Estimated by a model fitted to DFT

formula  theory  remark  work of separation W_sep [J m⁻²]
P63/mmc Hf(10-11) on P63/mmc Sm(0001)  ML-estimated r2SCAN+rVV10  -  2.7
Pnma Pt2Ge3(100) on P63/mmc Ta2AlC(0001)  ML-estimated r2SCAN+rVV10  -  4
Cd(0001)/MoB₂(011̄2) interface  ML-estimated r2SCAN+rVV10  this method has passed no lab check, and failed one on pairs that react  2.1
orthorhombic ZrGe₂(010) grown on antiperovskite Ti₃InN(100)  ML-estimated r2SCAN+rVV10  -  3.3
P63/m Ba4Ta2O9(0001) on P63mc GaN(0001)B  ML-estimated r2SCAN+rVV10  -  1.9
CaCu5-type YCo₅(101̄0) grown on tetragonal HfSiS(001)  ML-estimated r2SCAN+rVV10  -  1.8
orthorhombic Pd₂B(010) grown on orthorhombic CsS(101)  ML-estimated r2SCAN+rVV10  this method failed a lab check: work of separation  0.9
R-3m GeSb2Te4(0001) on R-3m Sb2Te3(0001)  ML-estimated r2SCAN+rVV10  -  0.3
α-Pt₂Si(100) grown on cubic YMg(100)  ML-estimated r2SCAN+rVV10  -  3.8
hexagonal Zr(101̄1) grown on orthorhombic Ca₂SiO₄(010)  ML-estimated r2SCAN+rVV10  this method failed a lab check: work of separation  1.5
P6/mmm YSi2(11-20) on P4/mmm Sr2Nb5O9(001)  ML-estimated r2SCAN+rVV10  -  1.1
cubic GaP(100) grown on orthorhombic BaI₂(100)  ML-estimated r2SCAN+rVV10  -  0.8
orthorhombic LaRh(111) grown on fcc Au(100)  ML-estimated r2SCAN+rVV10  -  2.6
hexagonal Nb₄AlC₃(0001) grown on B2 HoMg(110)  ML-estimated r2SCAN+rVV10  -  3
Ca(001)/HfSiO₄(100) interface  ML-estimated r2SCAN+rVV10  this method failed a lab check: a work of adhesion's change between two substrates  1.3
cubic Ag₂O(100) grown on cubic SrTe(100)  ML-estimated r2SCAN+rVV10  -  1.7
fcc Cu(110) grown on fluorite CaF₂(110)  ML-estimated r2SCAN+rVV10  this method failed a lab check: work of separation  0.6
R-3m RbHoS2(10-14) on F-43m NbFeSb(110)  ML-estimated r2SCAN+rVV10  -  1.1
fcc Co(100) grown on half-Heusler TmNiSb(110)  ML-estimated r2SCAN+rVV10  this method failed a lab check: work of separation  3
tetragonal Zr₃Te(110) grown on palmierite-type Ba₃V₂O₈(011̄2)  ML-estimated r2SCAN+rVV10  this method failed a lab check: work of separation  1.6
hexagonal CdS(0001)B grown on hexagonal CaAgAs(101̄0)  ML-estimated r2SCAN+rVV10  -  1.3
Fd-3m C(100) on Fd-3m MgSc2S4(100)  ML-estimated r2SCAN+rVV10  -  2.4
Fd-3m PrMg2(110) on Fm-3m PbS(100)  ML-estimated r2SCAN+rVV10  this method failed a lab check: work of separation  1.8
Rh(111)/Ni₂Si(210) interface  ML-estimated r2SCAN+rVV10  this method has passed no lab check, and failed one on pairs that react  4.4